Estimated by a model fitted to DFT

surrogate HSE06 gives a defect pair of silicon-site boron and carbon-site cobalt in 4H-SiC (remark: shallow levels aren't counted) a (+/2+) thermodynamic transition level above the valence band edge of 0.98 eV.

surrogate HSE06 predicts that a defect pair of germanium-site titanium and interstitial nitrogen in α-quartz GeO2 in P3_121, No. 152 (remark: shallow levels aren't counted) has a (2-/-) thermodynamic transition level above the valence band edge of 5.02 eV.